Neural-network predictions for possibly hypothetical materials

ML-r2SCAN+U and HSE06 run on VCrZn2O7 in Cm, No. 8 finished: largest longitudinal component of the piezoelectric stress tensor in any direction = 1.41 C m⁻²
ML-r2SCAN+U and HSE06 run on VTiCa2O7 in Cm, No. 8 finished: largest longitudinal component of the piezoelectric stress tensor in any direction = 0.52 C m⁻²
ML-r²SCAN run on Mn3MgSe4 in P-43m, No. 215 finished: largest longitudinal component of the piezoelectric stress tensor in any direction = 0.15 C m⁻²
ML-r²SCAN run on TiCu2Ag2S4 in I-42m, No. 121 finished: largest longitudinal component of the piezoelectric stress tensor in any direction = 0.24 C m⁻²
ML-r2SCAN+rVV10 and r2SCAN run on ordered Cs6Mg0.5Hg1.5Te3 in I-42m, No. 121 finished: largest longitudinal component of the piezoelectric stress tensor in any direction = 0.08 C m⁻²
ML-r2SCAN+rVV10 and r2SCAN run on HfTaBe7Si7Sb15 in P3m1 finished: largest longitudinal component of the piezoelectric stress tensor in any direction = 0.15 C m⁻²
ML-r²SCAN run on CrYS3 in R3c, No. 161 finished: largest longitudinal component of the piezoelectric stress tensor in any direction = 0.56 C m⁻²
ML-r2SCAN+U and HSE06 run on TaFeCu2O6 in R3, No. 146 finished: largest longitudinal component of the piezoelectric stress tensor in any direction = 1.76 C m⁻²
ML-r²SCAN run on H3O5CsS in Pna2_1, No. 33 finished: largest longitudinal component of the piezoelectric stress tensor in any direction = 0.11 C m⁻²
ML-r²SCAN run on ordered GaSb0.5As0.25P0.25 in I-42d, No. 122 finished: largest longitudinal component of the piezoelectric stress tensor in any direction = 0.29 C m⁻²
ML-r2SCAN and PBEsol+U run on LiSiS2 in R3m, No. 160 finished: largest longitudinal component of the piezoelectric stress tensor in any direction = 0.51 C m⁻²
ML-r2SCAN+rVV10 and r2SCAN run on Pb3O5S in Cmc2_1, No. 36 finished: largest longitudinal component of the piezoelectric stress tensor in any direction = 0.53 C m⁻²
ML-r²SCAN run on WCaSrBaO6 in F-43m, No. 216 finished: largest longitudinal component of the piezoelectric stress tensor in any direction = 0.87 C m⁻²
ML-r²SCAN run on PtLiGeS2 in Cmc2_1, No. 36 finished: largest longitudinal component of the piezoelectric stress tensor in any direction = 0.59 C m⁻²
ML-r²SCAN run on Au2MgBr8 in I422, No. 97 finished: largest longitudinal component of the piezoelectric stress tensor in any direction = 0.01 C m⁻²
ML-r2SCAN+U and HSE06 run on Ni2FeTaO6 in R3 finished: largest longitudinal component of the piezoelectric stress tensor in any direction = 1.77 C m⁻²
ML-r2SCAN+rVV10 and r2SCAN run on La2SrSe4 in I-42d, No. 122 finished: largest longitudinal component of the piezoelectric stress tensor in any direction = 0.29 C m⁻²
ML-r²SCAN run on La4O4Se2Te in Amm2, No. 38 finished: largest longitudinal component of the piezoelectric stress tensor in any direction = 0.94 C m⁻²
ML-r²SCAN run on Ga2SrO4 in Cmc2_1, No. 36 finished: largest longitudinal component of the piezoelectric stress tensor in any direction = 0.84 C m⁻²
ML-r2SCAN+rVV10 and r2SCAN run on SiSe in Cmc21 finished: largest longitudinal component of the piezoelectric stress tensor in any direction = 0.35 C m⁻²
ML-r2SCAN and HSE06 run on Cr4AlNaSe8 in F-43m, No. 216 finished: largest longitudinal component of the piezoelectric stress tensor in any direction = 0.10 C m⁻²
ML-r²SCAN run on CuOCN in R3m finished: largest longitudinal component of the piezoelectric stress tensor in any direction = 0.17 C m⁻²
ML-r²SCAN run on LaIn3B4O12 in R32, No. 155 finished: largest longitudinal component of the piezoelectric stress tensor in any direction = 0.85 C m⁻²
ML-r2SCAN+rVV10 and r2SCAN run on ordered InSb0.5P0.5 in I222, No. 23 finished: largest longitudinal component of the piezoelectric stress tensor in any direction = 0.06 C m⁻²